hexagonal Zr6NiSe2 [P-62m]
functional: ML-DFT-r2SCAN
plasma frequency ω_p: 2.98 eV

Y5MgIn4Cu2S5 [P4mm]
functional: ML-DFT-r2SCAN
plasma frequency ω_p: 3.76 eV

rhombohedral Ni2Te3Rh2O3 [R3m]
functional: ML-DFT-r2SCAN
plasma frequency ω_p: 2.86 eV

Pd2Sb [P-62m]
functional: ML-DFT-r2SCAN
plasma frequency ω_p: 4.55 eV

tetragonal NiPdGa [I4mm]
functional: ML-DFT-r2SCAN
plasma frequency ω_p: 6.14 eV

trigonal ZrNi2P2 [P-3m1]
functional: ML-DFT-r2SCAN
plasma frequency ω_p: 4.47 eV

tetragonal FeSe (iron selenide) [P42/mnm]
functional: ML-r2SCAN+rVV10
plasma frequency ω_p: 0.75 eV

Co4CuC4 [R3m]
functional: ML-DFT-r2SCAN
plasma frequency ω_p: 3.00 eV

orthorhombic HoMo3B7 [Pnma]
functional: ML-DFT-r2SCAN
plasma frequency ω_p: 2.69 eV

orthorhombic ScNi2Cu [Pnma]
functional: ML-DFT-r2SCAN
plasma frequency ω_p: 2.97 eV

Mn8Pd2RuPt14Au7 [Pmmm]
functional: ML-DFT-r2SCAN
plasma frequency ω_p: 4.06 eV

orthorhombic CoIrPd [Pmmn]
functional: ML-DFT-r2SCAN
plasma frequency ω_p: 4.98 eV

CrSbN3 [Amm2]
functional: ML-DFT-r2SCAN
plasma frequency ω_p: 1.63 eV

trigonal Ti2Ta4VCr11 [P-3m1]
functional: ML-DFT-r2SCAN
plasma frequency ω_p: 3.64 eV

tetragonal Ba2PtBi5 [I4mm]
functional: ML-DFT-r2SCAN
plasma frequency ω_p: 3.63 eV

orthorhombic PdFeCuAl [Pmmm]
functional: ML-DFT-r2SCAN
plasma frequency ω_p: 4.60 eV